compound  symmetry  theory  result
Mg2BeCuGe2Rh3  P422, tetragonal  ML-DFT-r2SCAN  unsigned degree of spin polarisation at E_F 3 %
ReCa9O9  P4/nmm, tetragonal  ML-DFT-r2SCAN  modulus of elasticity 203 GPa
Rh(001)/W2B(101) stack  -  ML-r²SCAN+rVV10  interlayer distance at the interface 1.7 Å
W2Ag2O7  C2/m, monoclinic  ML-r²SCAN shifted to the HSE06 gap  long-wavelength limit of the optical refractive index n_∞ 2.1